Machine-learning estimates for real and hypothetical materials

1. Ir₃Y (P6₃/mmc, #194), neutral iridium vacancy defect, under iridium-rich conditions: ML-r2SCAN E_form 0.94 eV
2. GaAs0.6875P0.3125/CdS0.6875Te0.3125 on Zn0.125Cd0.875Se(001): ML-HSE06+SOC (remark: this method failed a lab check) valence band offset (GaAs₀.₆₈₇₅P₀.₃₁₂₅ relative to CdS₀.₆₈₇₅Te₀.₃₁₂₅) 0.70 eV
3. Pnnm NiSb2(010) on Pnma Bi2S3(100): ML-r2SCAN+rVV10 (remark: this method failed a lab check) separation work 0.38 J/m^2
4. crystalline Cr₃Ru deposited on a-Al₂O₃: ML-r2SCAN (remark: a learned potential made the glass; this method failed a lab check) eWF 4.39 eV
5. Sb(0001)–single-layer α-In₂Se₃ (tetrahedral In down) interface: ML-r2SCAN+rVV10 rigid work of separation 0.22 J/m^2
6. CrNi₂Si₃ (Pmc2₁, #26): ML-r2SCAN K_0 183 GPa
7. Ra7Nb8In7BiO39 (C2/m): ML-r2SCAN valence-band hole effective mass 5.2 m0
8. CaGeMo (P4/nmm, #129), (001) facet: ML-r2SCAN γ_surf 0.43 J/m^2